Formula; Space group; Method; Electronic polarizability [Å³ per formula unit]
Sr2Zr4O9F2; C2/m; ML-hybrid DFT (HSE06); 27